Note: every value here is a machine-learned estimate of the named method's result; none was calculated or measured. Some random noise has been added.

Our surrogate DFT (r2SCAN) estimate of the interfacial work of separation (both surfaces relaxed, impurity retained by the one that binds it more strongly) for an overlayer of Sn (100) on Ta2O5 (100) with B impurities at 1.3e15 cm⁻² at the buried interface (remark: not checked against measurements) is 0.4 J m⁻².
Surrogate r2SCAN+rVV10 puts the separation energy per unit area (after relaxation, impurity kept on the side that minimizes the energy) for the Al (001)/LiF (001) interface after the addition of 9.9 atoms of F per square nanometre (remark: this method failed a lab check: a work of adhesion's change between two substrates) at 0.4 J m⁻².
If you need the work of separation after relaxation for an overlayer of Ni (001) on rock salt-structured TaN (001) with Cl at 0.62 monolayer coverage at the buried interface (remark: not checked against measurements), surrogate DFT (r2SCAN) gives 0.82 J m⁻².
For reference, the surrogate DFT (r2SCAN) impurity-modified work of separation for an interface holding P at a dose of 7.0e14 cm^-2 between Cu (111) and TiN (001) (remark: not checked against measurements) is about 0.65 J m⁻².
For the relaxed work of separation (cost per unit area of detaching the film, with the impurity on the more favourable face) for Sc (0001) bonded to B-terminated ZrB2 (0001) with a sheet density of 4.9e14 O atoms per cm² in between (remark: not checked against measurements), the surrogate DFT (r2SCAN) value is 6.4 J m⁻².
The surrogate r2SCAN+rVV10 result for the relaxed separation work (lower of the values for leaving the impurity on the film or on the substrate) of Rh (111) bonded to LiGaO2 (010) with a sheet density of 1.4e15 C atoms per cm² in between (remark: this method failed a lab check: a work of adhesion's change between two substrates) is 1.1 J m⁻².
Evaluating the relaxed separation energy per unit area for Ir (001) on Y2O3 (110) with a sheet density of 1.4e15 O atoms per cm² between them (remark: this method failed a lab check: a work of adhesion's change between two substrates) with surrogate r2SCAN+rVV10 gives about 1.3 J m⁻².
Here the work of adhesion (energy per area to part the interface into relaxed surfaces, leaving the impurity where the energy is lower) for an interface holding 1.0e15 O atoms per square centimetre between Ir (111) and OsB2 (210) (remark: this method has passed no lab check, and failed one on pairs that react) is given by surrogate r2SCAN+rVV10 as 1.2 J m⁻².
